Machine-learning estimates, not calculations

With estimated r2SCAN+rVV10, we obtain for Fm-3m LiBr(110) on F-43m CuCl(110) a work per unit area to separate the interface into two free surfaces of 0.46 J/m2.
With estimated r2SCAN+rVV10, we obtain for Cmcm InPO4(001) covered by P63/mcm Zr5Ge3(10-10) (remark: this method failed a lab check: work of separation) a work per unit area to separate the interface into two free surfaces of 3.15 J/m2.
With estimated r2SCAN+rVV10, we obtain for Re(0001) on top of TiSi(210) (remark: this method has passed no lab check, and failed one on pairs that react) a reversible work per unit area to separate the interface into two free surfaces of 4.23 J/m2.
Calculations on P63/m Nb3S4(10-10) covered by I4/m Nb21S8(100) with estimated r2SCAN+rVV10 yield a work per unit area to separate the interface into two free surfaces of 1.92 J/m2.
With estimated r2SCAN+rVV10, we obtain for P63mc CdBr2(0001) [4H polytype] covered by P63/mmc V2AlC(0001) (remark: this method failed a lab check: work of separation) a work per unit area to separate the interface into two free surfaces of 1.28 J/m2.
With estimated r2SCAN+rVV10, we obtain for P63/mmc Zr(10-10) covered by Pm-3n V3Sb(110) a work per unit area to separate the interface into two free surfaces of 4.45 J/m2.
With estimated r2SCAN+rVV10, we obtain for Fm-3m Na2Se(110) covered by Fm-3m Cu(110) (remark: this method failed a lab check: work of separation) a work per unit area to separate the interface into two free surfaces of 0.92 J/m2.
Calculations on Pn-3m Cu2O(110) on P213 FeSi(110) with estimated r2SCAN+rVV10 yield a work per unit area to separate the interface into two free surfaces of 2.72 J/m2.